Estimates, from a fitted model

Columns: ML-estimated enthalpy of formation [eV/atom]; ML-estimated Debye temperature [kelvins]; ML-estimated bulk modulus [GPa]; ML-estimated Young modulus [gigapascals]; ML-estimated hardness [GPa]
Ho₂Al₃ = -0.53, 340, 79, 120, 4.70
SeMoO6 = -1.3, 320, 32.2, 63, 3.66
LaHfZnN₃ = -1.4, 400, 148, 210, 10.3
Rb₆SBr₄ = -1.8, 140, 14.4, 18, 0.346
AlOF (aluminum oxyfluoride) = -3.7, 830, 156, 260, 11.7
La₂W₂SeO₆ = -2.7, 340, 126, 150, 7.5
K₅YFe₃F₁₇ = -3.1, 340, 39.6, 52, 1.96
Eu₆Y₃O₁₃Cl = -3.6, 370, 126, 140, 7.8